Estimated by a model fitted to DFT

[estimated r2SCAN+rVV10] cubic Mo3Ge(111)/trigonal TiTe2(0001) stack: work of interfacial separation = 1.73 J/m²
[estimated r2SCAN+rVV10] hexagonal NdGa2(10-11)/orthorhombic WP2(111) stack: work of interfacial separation = 2.48 J/m²
[estimated r2SCAN+rVV10] Fm-3m Ag(110) on P63/mmc Li3P(0001) (remark: this method failed a lab check: work of separation): work of interfacial separation = 1.04 J/m²
[estimated r2SCAN+rVV10] orthorhombic Ba2ZnBi2(110)/tetragonal GeO2(110) stack: work of interfacial separation = 1.08 J/m²